Surrogate-model predictions

| compound | theory | W_sep [J/m²] |
|---|---|---|
| L12 NbRh3(111) on top of hexagonal YGa2(0001) | ML-estimated r2SCAN+rVV10 | 3.6 |
| β-MoTe2(001) on top of hexagonal Mo2GaC(10-10) | ML-estimated r2SCAN+rVV10 | 0.8 |
| tetragonal W2B(001) on top of L21 Co2FeSi(100) | ML-estimated r2SCAN+rVV10 | 6.4 |
| rutile IrO2(101) on top of hexagonal MgB2(10-11) | ML-estimated r2SCAN+rVV10 | 3.7 |